A fitted model's guesses for known or invented materials

Calculations on a (100)-oriented surface of monoclinic Ca8Ag2Al (C2/m) with an ML model of the study of adsorption in HSE06+D4 (starting from r2SCAN's structures) yield a HSE06+D4 adsorption energy of hydrogen of -0.87 eV.
Calculations on Ni on Al's site in Al2SbAs (I-42d) with ML-r2SCAN+rVV10 with HSE06 band edges (remark: further charges may be stable) yield a transition level ε(+/0) measured from the VBM of 0.13 eV.